Surrogate-model predictions

Task: estimate the ML-HSE result for Cd on Ga's site next to Mg on Ga's site in beta-Ga2O3 [C2/m].
Answer: binding energy (positive if they attract) (Cd_Ga(+1) + Mg_Ga(0) → Cd_Ga–Mg_Ga(+1)) 0.4 eV

Task: estimate the ML-predicted HSE result for Mg on B's site next to Mn on B's site in BN [F-43m].
Answer: binding energy (positive if they attract) (Fermi level at the conduction band's bottom) -0.59 eV

Q: What does estimated HSE give for a nearest-neighbor Zn$_{\mathrm{Si}}$–C$_{\mathrm{O}}$ pair in α-quartz silicon dioxide [P3$_2$21]?
A: The binding energy (positive if they attract) (C_O(-1) + Zn_Si(-2) → C_O–Zn_Si(-3)) is -1.6 eV.

Task: estimate the estimated HSE result for Sb$_{\mathrm{i}}$ migration in wurtzite beryllia [P6$_3$mc] (q=+3).
Answer: migration barrier 2.46 eV

Q: What does ML-estimated HSE give for a nearest-neighbor Y$_{\mathrm{La}}$–Re$_{\mathrm{Al}}$ pair in rhombohedral LAO?
A: The binding energy (positive if they attract) (Re_Al(+2) + Y_La(0) → Re_Al–Y_La(+2)) is 0.13 eV.

Q: What does estimated HSE give for Cd on Ga's site next to Zr on Ga's site in zinc-blende GaAs [F-43m]?
A: The binding energy (positive if they attract) (Cd_Ga(-1) + Zr_Ga(+1) → Cd_Ga–Zr_Ga(0)) is 0.31 eV.

Task: estimate the ML-r²SCAN result for diffusion of In-site Cd via In vacancies in bixbyite indium(III) oxide [Ia-3] (q=-4).
Answer: migration barrier 2.09 eV

Task: estimate the estimated HSE result for a nearest-neighbor O$_{\mathrm{i}}$–Ti$_{\mathrm{Y}}$ pair in cubic yttria.
Answer: binding energy (positive if they attract) (Ti_Y(0) + O_i(-2) → Ti_Y–O_i(-2)) 0.36 eV